Machine-learning estimates, not calculations

{"formula": "Pm3̄n Mo₃Ga(100)/R3̄m PtCoO₂(112̄0) interface", "xc": "ML-estimated r2SCAN+rVV10", "W_sep [J m⁻²]": 3.32}
{"formula": "I4/mmm Pt2Si(100) on I-4 ZnGa2Te4(100)", "xc": "ML-estimated r2SCAN+rVV10", "remark": "this method failed a lab check: work of separation", "W_sep [J m⁻²]": 1.16}
{"formula": "Pnnm Pd2B(110) on P-6m2 ZrTe(10-11)", "xc": "ML-estimated r2SCAN+rVV10", "W_sep [J m⁻²]": 2.54}
{"formula": "P6/mmm TaB2(10-12) on Fm-3m TiC(100)", "xc": "ML-estimated r2SCAN+rVV10", "W_sep [J m⁻²]": 3.86}